Machine-learning estimates, not calculations

tetragonal CaO₂(001) on top of half-Heusler NdPdBi(100) was studied in ML-predicted r2SCAN+rVV10, where its work of separation equals 2 J/m².